Machine-learned estimates follow: all values approximate what the named method would give, and none is a calculation or measurement. Some random noise has been added.

With the surrogate hybrid DFT (HSE06) functional, the pair binding energy (neutral defects, > 0 is attractive) for O on Ge's site next to Y on Ge's site in zinc-blende SiGe (F-43m, an ordered alloy) works out to 4.0 eV.
In this work, the binding energy Eb (energy released on pairing) for neutral defects for Pt at a substitutional site paired with an interstitial Mo atom in diamond-cubic germanium (Fd-3m) at the surrogate hybrid DFT (HSE06) level is about 1.6 eV.
With surrogate hybrid DFT (HSE06), the pair binding energy for neutral pair from neutral constituents (energy released on pairing) for Pt on Si's site next to interstitial Pd in diamond cubic Si (Fd-3m) is 1.46 eV.
The surrogate hybrid DFT (HSE06) number for the binding energy (positive if they attract) (between neutral defects) of vanadium at an interstitial site next to hafnium at an interstitial site in Si is 1.5 eV.
Surrogate hybrid DFT (HSE06) | palladium at an interstitial site complexed with a substitutional molybdenum impurity in diamond-cubic germanium | binding energy of the complex (positive if bound) for neutral pair from neutral constituents | 1.2 eV
The capture energy (drop in energy on adding one neutral interstitial to the neutral cluster) for the complex formed when an extra Pt atom between lattice sites joins a vacancy whose nearest neighbours include two Al in Ge, according to surrogate hybrid DFT (HSE06), is 4.1 eV.
[surrogate hybrid DFT (HSE06)] The complex binding energy (neutral pair from neutral constituents, positive = bound) for a tellurium substitutional neighboring a bromine substitutional in Si is 1.90 eV.
For a single BiV defect in diamond-cubic germanium (Fd-3m, cubic) after capturing one N atom in an interstitial position, surrogate hybrid DFT (HSE06) gives the neutral-interstitial binding energy as 2.92 eV.
According to surrogate hybrid DFT (HSE06), the interstitial trapping energy (energy before capture minus energy after, neutral charge states throughout) for one Zn atom in an interstitial position bound to a single Be3V defect in Si equals 3.3 eV.
For interstitial W added to the vacancy-centred Be4V cluster in Si-I, surrogate hybrid DFT (HSE06) gives the capture energy (drop in energy on adding one neutral interstitial to the neutral cluster) as about 2.9 eV.
For a defect pair of a N substitutional and the Pd interstitial in diamond-cubic Ge (Fd-3m, #227), the binding energy of the complex (neutral defects, > 0 is attractive) at the surrogate hybrid DFT (HSE06) level of theory is 1.2 eV.
Here the binding energy (positive if they attract) (between neutral defects) for a defect pair of a vanadium substitutional on Ge and a Mn interstitial in zinc-blende Si₀.₅Ge₀.₅ (ordered alloy) is given by surrogate hybrid DFT (HSE06) as 1.87 eV.
The surrogate hybrid DFT (HSE06) result for the binding energy Eb (isolated defects minus complex) for neutral pair from neutral constituents of the Au–Ba complex (Au_i–Ba_Ge) in diamond-cubic Ge is about 2.6 eV.
In the case of one Na atom in an interstitial position bound to a monovacancy with four S substituted in its first shell in Ge (remark: all defects neutral), the binding energy of the added interstitial from surrogate hybrid DFT (HSE06) is 2.26 eV.
The surrogate hybrid DFT (HSE06) result for the binding energy E_b (positive if bound) for neutral pair from neutral constituents of Mn_Ge–Sc_Ge in zinc-blende Si0.5Ge0.5 (atomically ordered alloy) is about 1.02 eV.
The surrogate hybrid DFT (HSE06) functional places the complex binding energy for neutral pair from neutral constituents (> 0 is attractive) for the O_Ge-Zr_Ge complex in zincblende SiGe (F-43m, cubic, an ordered alloy) at 1.72 eV.
System: elemental silicon containing an interstitial B atom attached to a vacant site bordered by three Al in substitutional positions (remark: all defects neutral); functional: surrogate hybrid DFT (HSE06); binding energy of the added interstitial: about 4.8 eV.
